These calculated values have been blurred a little, so none is exact.

This section concerns the C/S co-doped Ru (10-15) grain boundary (C: interstitial site 2 + loose substitutional site, S: tight substitutional site), whose segregation energy per defect in approximate r2SCAN (Ansatz, relaxing) is about -1.39 eV.
At the approximate r2SCAN (Ansatz, relaxing) level, the segregation energy per defect for the O-decorated (10-11) grain boundary of Ru (interstitial site no. 1) is about -1.20 eV.
As for a Σ13(320) grain boundary in Mo, second form, with C in hole 1 and C in hole 2, the segregation energy per defect with approximate r2SCAN (Ansatz, on a learned potential's structure, mesh ang: 32) comes out at about -2.3 eV.
The value we adopt for the approximate r2SCAN+rVV10 (Ansatz, on a learned potential's structure, grain ang: 10, mesh ang: 24) segregation energy per defect of the Σ13(134) Ir grain boundary co-doped with C in interstitial position 3, F on the open Ir site and N on the tight Ir site is about -1.1 eV.
Within approximate r2SCAN (VASP), the segregation energy per defect for the Co Σ9(221) GB with interstitial N at site 1 comes to about -0.6 eV.
If approximate r2SCAN is used for a Σ17(410) grain boundary in Co with F in hole 1 and F in hole 3, the resulting segregation energy per defect is -2.30 eV.
This section concerns Rh Σ11(113) with O_i at GB site 1, whose segregation energy per defect in approximate r2SCAN (VASP, on a learned potential's structure, cutoff ev: 450, grain ang: 14, mesh ang: 32, relaxed ang: 9, semicore: True) is about -1.0 eV.
Property: segregation energy per defect; system: a (21-30) grain boundary in Ru with C in hole 1; approximate r2SCAN (Ansatz, on a learned potential's structure, coarse mesh) value: -1.47 eV.
Approximate r2SCAN (Ansatz, on a learned potential's structure, mesh ang: 32) predicts the segregation energy per defect for a Σ5(310) copper grain boundary with sulfur occupying interstitial position 1 to be about -0.8 eV.
The approximate r2SCAN (VASP, on a learned potential's structure, cutoff ev: 450, mesh ang: 32, semicore: True) functional places the segregation energy per defect for a Σ3(111) grain boundary in Mo with O in hole 1 at about -2.75 eV.
According to approximate r2SCAN (Ansatz, relaxing), the segregation energy per defect for a (31-40) grain boundary in Ru with a vacancy at the expanded site equals about -0.69 eV.
The value we adopt for the approximate r2SCAN (Ansatz, on a learned potential's structure, grain ang: 15, mesh ang: 45, relaxed ang: 10) segregation energy per defect of the Σ13(320) Rh grain boundary co-doped with S in interstitial position 1, Si on the open Rh site and P on the tight Rh site is -1.25 eV.
Estimated segregation energy per defect for a Σ3(111) grain boundary in Cu with C in hole 2 and C in hole 3 and its roomy atom taken out and its tight atom taken out, in a 3-fold cell (approximate r2SCAN (Ansatz, relaxing)): about -0.7 eV.
In the approximate r2SCAN (Ansatz, relaxing) description of the Σ3(111) Cu grain boundary with two vacancies (large-volume site and compressed site, 3-fold supercell), the segregation energy per defect is 0.20 eV.
In this work, the segregation energy per defect for a (21-30) grain boundary in Ru with O in hole 1 at the approximate r2SCAN (Ansatz, on a learned potential's structure, mesh ang: 48) level is -2.01 eV.
If approximate r2SCAN (Ansatz, on a learned potential's structure, grain ang: 11.5, mesh ang: 24, relaxed ang: 8.5) is used for the Σ13(134) Ir grain boundary co-doped with C in interstitial position 3, F on the open Ir site and N on the tight Ir site, the resulting segregation energy per defect is -1.4 eV.
